Machine-learning estimates, not calculations

crystal & functional & remark & result \\
\hline
Fm$\bar{3}$m LaMg$_3$(100)/Ibam Na$_3$AgO$_2$(001) stack & ML-predicted r²SCAN+rVV10 & this method failed a lab check: work of separation & work per unit area to separate the interface into two free surfaces 1.5 J m⁻² \\
Pm$\bar{3}$m YMg(100)/Fm$\bar{3}$m Al(100) stack & ML-predicted r²SCAN+rVV10 & - & work per unit area to separate the interface into two free surfaces 2.3 J m⁻² \\
Pnnm PtO$_2$(100)/F$\bar{4}$3m InSb(110) stack & ML-predicted r²SCAN+rVV10 & - & work per unit area to separate the interface into two free surfaces 2.3 J m⁻² \\
Pm$\bar{3}$m ScAl$_3$(110)/P$\bar{3}$m1 La$_2$O$_3$(01$\bar{1}$1) stack & ML-predicted r²SCAN+rVV10 & this method failed a lab check: work of separation & work per unit area to separate the interface into two free surfaces 1.2 J m⁻² \\
Pbcn V$_2$C(110)/I4/mmm NbGa$_3$(101) stack & ML-predicted r²SCAN+rVV10 & - & work per unit area to separate the interface into two free surfaces 4.5 J m⁻² \\
P6/mmm TaB2(10-12) on Pnnm CuSe2(101) & ML-predicted r²SCAN+rVV10 & - & work per unit area to separate the interface into two free surfaces 2.9 J m⁻² \\
P6222 NbGe2(10-10) on F-43m LiAlGe(110) & ML-predicted r²SCAN+rVV10 & this method failed a lab check: work of separation & work per unit area to separate the interface into two free surfaces 1.7 J m⁻² \\
Pm-3m HoHg(111) on R-3m NiCl2(0001) & ML-predicted r²SCAN+rVV10 & this method failed a lab check: work of separation & work per unit area to separate the interface into two free surfaces 1.1 J m⁻² \\
Fd$\bar{3}$m YIr$_2$(110)/Cmcm TiSi$_2$(021) stack & ML-predicted r²SCAN+rVV10 & - & work per unit area to separate the interface into two free surfaces 4.5 J m⁻² \\
P2$_1$/c Pd$_7$Se$_2$(001)/F$\bar{4}$3m ZnTe(100) stack & ML-predicted r²SCAN+rVV10 & this method failed a lab check: work of separation & work per unit area to separate the interface into two free surfaces 1.2 J m⁻² \\
P$\bar{4}$2$_1$c Pd$_4$Se(001)/P6$_3$/mmc Ta$_4$AlC$_3$(0001) stack & ML-predicted r²SCAN+rVV10 & - & work per unit area to separate the interface into two free surfaces 4.9 J m⁻² \\
I4/mmm NbPd3(101) on P3121 IrGe4(10-10) & ML-predicted r²SCAN+rVV10 & - & work per unit area to separate the interface into two free surfaces 3.7 J m⁻² \\
I41/amd TbVO4(100) on F-43m CdTe(110) & ML-predicted r²SCAN+rVV10 & - & work per unit area to separate the interface into two free surfaces 0.5 J m⁻² \\
Co(0001) on Al-ended AlB2(0001) (aluminium diboride structure) & ML-predicted r²SCAN+rVV10 & this method has passed no lab check, and failed one on pairs that react & reversible work per unit area to separate the interface into two free surfaces 4.4 J m⁻² \\
I4/mcm Co$_2$B(101)/P$\bar{6}$m2 ZrTe(11$\bar{2}$0) stack & ML-predicted r²SCAN+rVV10 & - & work per unit area to separate the interface into two free surfaces 2.7 J m⁻² \\
Cmcm ScGe$_2$(010)/P6/mmm LaGa$_2$(10$\bar{1}$2) stack & ML-predicted r²SCAN+rVV10 & - & work per unit area to separate the interface into two free surfaces 2.2 J m⁻² \\